# Surrogate-model predictions for known or invented materials

ML-r2SCAN+rVV10 run on monoclinic arsenic monoselenide (space group No. 15) finished: gap slope with pressure = -209 meV/GPa
ML-r2SCAN+rVV10 run on tetragonal PbNS2 (space group No. 123) finished: gap slope with pressure = -70 meV/GPa
ML-r2SCAN run on monoclinic ytterbium vanadate (space group No. 13) finished: gap slope with pressure = 4 meV/GPa
ML-r2SCAN+rVV10 run on KScSnSe4 (space group P21) finished: gap slope with pressure = -45 meV/GPa
ML-r2SCAN run on trigonal Ba5As4O15 (space group No. 164) finished: gap slope with pressure = 46 meV/GPa
ML-r2SCAN run on monoclinic Tc2Al16Ca7SrAs14 (space group No. 3) finished: gap slope with pressure = 0 meV/GPa
ML-r2SCAN+U run on orthorhombic CuTi3MgSi2O13 (space group No. 49) finished: gap slope with pressure = 11 meV/GPa
ML-r2SCAN+U run on trigonal FeGeNbO6 (space group No. 163) finished: gap slope with pressure = 8 meV/GPa
ML-r2SCAN+rVV10 run on SrGd2O(BO3)2 (space group Pnma) finished: gap slope with pressure = 37 meV/GPa
ML-r2SCAN+U run on triclinic ReSO4F (space group No. 2) finished: gap slope with pressure = 2 meV/GPa
ML-r2SCAN run on rhombohedral CaBiHgO3 (space group No. 161) finished: gap slope with pressure = -12 meV/GPa
ML-r2SCAN+rVV10 run on orthorhombic caesium fluoride (space group No. 57) finished: gap slope with pressure = 138 meV/GPa
ML-r2SCAN run on trigonal SiAlRuO6 (space group No. 149) finished: gap slope with pressure = -3 meV/GPa
ML-r2SCAN run on monoclinic PbEuKO3 (space group No. 12) finished: gap slope with pressure = 7 meV/GPa
ML-r2SCAN+rVV10 run on Li2MgZnAs2 (space group P-4m2) finished: gap slope with pressure = 54 meV/GPa
ML-r2SCAN+rVV10 run on rhombohedral Al7PbTl3S13 (space group No. 161) finished: gap slope with pressure = -28 meV/GPa
ML-r2SCAN+rVV10 run on triclinic SnBSe3 (space group No. 1) finished: gap slope with pressure = -189 meV/GPa
ML-r2SCAN+U run on triclinic AuCd7Cr7Li5O25 (space group No. 2) finished: gap slope with pressure = -5 meV/GPa
ML-r2SCAN+rVV10 run on orthorhombic Cu18H27C15N5Cl6F4 (space group No. 49) finished: gap slope with pressure = -20 meV/GPa
ML-r2SCAN run on monoclinic Na6RbSbBr2O11 (space group No. 8) finished: gap slope with pressure = 45 meV/GPa
ML-r2SCAN run on rhombohedral dizinc titanate (space group No. 148) finished: gap slope with pressure = 24 meV/GPa
ML-r2SCAN+rVV10 run on triclinic Sr12Te6SeSO4 (space group No. 2) finished: gap slope with pressure = -35 meV/GPa
ML-r2SCAN+rVV10 run on BaNdNaTeS2 (space group Cmcm) (remark: 4f levels left out) finished: gap slope with pressure = -19 meV/GPa
ML-r2SCAN+U run on tetragonal MnAl2F8 (space group No. 137) finished: gap slope with pressure = -11 meV/GPa
ML-r2SCAN run on monoclinic Sn3Na4F10 (space group No. 15) finished: gap slope with pressure = -123 meV/GPa
ML-r2SCAN+rVV10 run on tetragonal ordered MgTe0.2Se0.8 (space group No. 119) finished: gap slope with pressure = 73 meV/GPa
ML-r2SCAN run on rhombohedral ordered W0.5Mo0.5O3 (space group No. 160) finished: gap slope with pressure = -26 meV/GPa
ML-r2SCAN+rVV10 run on orthorhombic zirconium triselenide (space group No. 63) finished: gap slope with pressure = -152 meV/GPa
ML-r2SCAN run on monoclinic TlFeO4C (space group No. 15) finished: gap slope with pressure = -7 meV/GPa
ML-r2SCAN run on monoclinic NaBiNO3Cl3 (space group No. 14) finished: gap slope with pressure = -68 meV/GPa
ML-r2SCAN+rVV10 run on monoclinic Hg2H9BAcN (space group No. 14) finished: gap slope with pressure = -94 meV/GPa
ML-r2SCAN run on tetragonal Ce3HfO8 (space group No. 121) finished: gap slope with pressure = 11 meV/GPa